Within an ML model of the study of a defect (r2SCAN+rVV10, against HSE06's band edges, with one trapped carrier's self-interaction removed), Si_{Al} in Al₄Sb₂Te₂Se (#9) (remark: further charges may be stable) is found to have a ΔEf of the defect at midgap under optimal growth conditions for its formation of 1.19 eV.
Hᵢ in niobium pentoxide (#12) (in the growth that favours it most) was studied in ML-r2SCAN with HSE06 band edges (remark: further charges may be stable), where its defect formation enthalpy with the Fermi energy at midgap equals -0.44 eV.
Hᵢ in BeGeSi₂As₂ (#36) was studied in an ML model of the study of a defect (r2SCAN, against HSE06's band edges) (remark: further charges may be stable), where its ΔEf of the defect at midgap under optimal growth conditions for its formation equals 1.81 eV.
B_{N} in C₁₁H₁₁N₅O₅ (#2) (in the growth that favours it most) was studied in ML-r2SCAN with HSE06 band edges (remark: further charges may be stable), where its defect formation enthalpy with the Fermi energy at midgap equals 2.25 eV.
N_{As} in boron arsenide (#216) (in the growth that favours it most) was studied in ML-r2SCAN with HSE06 band edges (remark: further charges may be stable), where its defect formation enthalpy with the Fermi energy at midgap equals 4.00 eV.
Within ML-r2SCAN with HSE06 band edges, Sn on Sc's site in ScAl7N8 (Cm) (in the growth that favours it most) (remark: further charges may be stable) is found to have a defect formation enthalpy with the Fermi energy at midgap of 0.75 eV.
Within ML-r2SCAN+rVV10 with HSE06 band edges, B_{N} in BeBCN₃ (#176) (in the growth that favours it most) (remark: further charges may be stable) is found to have a defect formation enthalpy with the Fermi energy at midgap of 4.95 eV.
Mg_{Cu} in Cu₂GeTeS₂ (#44) was studied in an ML model of the study of a defect (r2SCAN, against HSE06's band edges) (remark: further charges may be stable), where its ΔEf of the defect at midgap under optimal growth conditions for its formation equals 0.77 eV.
Within ML-r2SCAN with HSE06 band edges, Mg_{Sc} in YSc₃Se₆ (#11) (in the growth that favours it most) (remark: further charges may be stable) is found to have a defect formation enthalpy with the Fermi energy at midgap of 0.06 eV.
In_{Sb} in LiAg₂SbSeS₃ (#1) (in the growth that favours it most) was studied in ML-r2SCAN+rVV10 with HSE06 band edges (remark: further charges may be stable), where its defect formation enthalpy with the Fermi energy at midgap equals 1.32 eV.
Sr_{K} in K₃AlAs₂ (#2) (in the growth that favours it most) was studied in ML-r2SCAN+rVV10 with HSE06 band edges (remark: further charges may be stable), where its defect formation enthalpy with the Fermi energy at midgap equals 0.05 eV.
Mg on Ga's site in Ra2Al3GaSiSb8 (Pna21) (in the growth that favours it most) was studied in ML-r2SCAN+rVV10 with HSE06 band edges (remark: further charges may be stable), where its defect formation enthalpy with the Fermi energy at midgap equals 0.33 eV.